Every entry in this file is a machine-learned estimate of what the listed functional would return, not a calculated or measured result. Some random noise has been added.

The ML-r²SCAN number for the interface segregation energy (referenced to the dopant inside the semiconductor, negative if the best interface site attracts it) of N at a site normally held by Si at the a-Hf0.7Ga0.3O1.85/SiGe3(001) interface (remark: an idealized interface; a learned potential made the glass) is about -1.5 eV.
At the ML-HSE06 level, the E_bind (positive = bound) for neutral pair from neutral constituents for the S(i)–Ta(Al) complex in rhombohedral perovskite lanthanum aluminum oxide is about 4.6 eV.
In the ML-HSE06 description of the vacancy-fluorine pair (V_S–F_S) in tungstenite (S2W) (P63/mmc), the E_bind (neutral defects, positive if bound) is 0.2 eV.
For the vacancy-dopant cluster Te2AlV in α-germanium, ML-HSE06 gives the total association energy (energy released when the vacancy and all dopants come together, all species neutral) as 5.53 eV.
ML-r²SCAN segregation energy (negative when the best interface site is more stable than a site inside the semiconductor) for the B_i defect at an interface site in the Zr2Ag/Ge(100) stack (remark: an idealized interface): -3.9 eV.
The ML-r²SCAN value of the segregation energy for Cu at an interstitial site sitting between the Pb film and the Si(100) surface (remark: an idealized interface) is -0.94 eV.
The binding energy (positive if they attract) (between neutral defects) obtained with ML-HSE06 for the (N_Ge + Cr_i) complex in zinc-blende SiGe (an ordered alloy) is 2.5 eV.
The ML-HSE06 data give the binding energy (positive if they attract) (between neutral defects) for interstitial Al next to interstitial Nb in zinc-blende ZnS (F-43m) as 2.3 eV.
For the Br–Ca complex (BrGe–CaGe) in zinc-blende SiGe (an ordered alloy), the ML-HSE06 binding energy Eb (positive = bound) for neutral defects is about 1.5 eV.
[ML-HSE06] The binding energy (positive means attraction) for neutral pair from neutral constituents for H in an interstitial position paired with Fe in an interstitial position in InGaZnO<sub>4</sub> (IGZO) (P2/m, monoclinic, an ordered alloy) is about 0.29 eV.
Checked the ML-r2SCAN+rVV10 film-substrate work of separation (including relaxation, with the impurity remaining on the surface where it is more stable) for the Au(001)/VB(111) stack with N at a coverage of 0.33 ML between the layers (remark: this method has passed no lab check, and failed one on pairs that react) and got about 2.3 J/m².
